Output of a DFT surrogate for known or invented materials:

Compound, Method, Remark, Result
amorphous La₀.₇Sc₀.₃O₁.₅–ML WSe₂ interface, ML-r2SCAN with hybrid band edges, a learned potential made the glass; this method failed a lab check, conduction band lineup (La₀.₇Sc₀.₃O₁.₅ measured from WSe₂) 3.03 eV
amorphous Hf0.8P0.2O2.1 on Si, ML-r2SCAN with hybrid band edges, a learned potential made the glass; this method failed a lab check, conduction band lineup (Hf₀.₈P₀.₂O₂.₁ measured from Si) 1.87 eV
amorphous Y0.7Al0.3O1.09N0.27 on GaN, ML-r2SCAN with hybrid band edges, a learned potential made the glass; this method failed a lab check, conduction band lineup (Y₀.₇Al₀.₃O₁.₀₉N₀.₂₇ measured from GaN) 1.36 eV
amorphous Dy₀.₉Al₀.₁O₁.₀₉N₀.₂₇–SiGe₃ interface, ML-r2SCAN with hybrid band edges, a learned potential made the glass; this method failed a lab check; 4f levels left out, conduction band lineup (Dy₀.₉Al₀.₁O₁.₀₉N₀.₂₇ measured from SiGe₃) 1.84 eV
amorphous La2Si2O7 on InGaAs2, "ML-r2SCAN with hybrid band edges, after melting in r2SCAN", this method failed a lab check, conduction band lineup (La₂Si₂O₇ measured from InGaAs₂) 3.59 eV
amorphous Hf₀.₉Mg₀.₁O₁.₁₆N₀.₅–InAs interface, ML-r2SCAN with hybrid band edges, a learned potential made the glass; this method failed a lab check, conduction band lineup (Hf₀.₉Mg₀.₁O₁.₁₆N₀.₅ measured from InAs) 2.75 eV
amorphous P2Zr2O7 on monolayer MoS2, ML-r2SCAN with hybrid band edges, a learned potential made the glass; this method failed a lab check, conduction band lineup (P₂Zr₂O₇ measured from MoS₂) 2.21 eV
amorphous La₀.₇Ga₀.₃O₁.₂₉P₀.₁₄–GaAs interface, ML-r2SCAN with hybrid band edges, a learned potential made the glass; this method failed a lab check, conduction band lineup (La₀.₇Ga₀.₃O₁.₂₉P₀.₁₄ measured from GaAs) 1.82 eV
amorphous Nb₀.₇Zr₀.₃O₂.₃₅–Si interface, ML-r2SCAN with hybrid band edges, a learned potential made the glass; this method failed a lab check, conduction band lineup (Nb₀.₇Zr₀.₃O₂.₃₅ measured from Si) 0.33 eV
amorphous Ga₀.₈Hf₀.₂O₀.₉₇N₀.₄₂–4H-SiC interface, ML-r2SCAN with hybrid band edges, a learned potential made the glass; this method failed a lab check, conduction band lineup (Ga₀.₈Hf₀.₂O₀.₉₇N₀.₄₂ measured from 4H-SiC) -0.76 eV
amorphous Ta0.9In0.1O1.5 on GaN, ML-r2SCAN with hybrid band edges, a learned potential made the glass; this method failed a lab check, conduction band lineup (Ta₀.₉In₀.₁O₁.₅ measured from GaN) 0.96 eV
amorphous Sm₀.₇Ge₀.₃O₁.₆₅–In₂AsP interface, ML-r2SCAN with hybrid band edges, a learned potential made the glass; this method failed a lab check; 4f levels left out, conduction band lineup (Sm₀.₇Ge₀.₃O₁.₆₅ measured from In₂AsP) 2.60 eV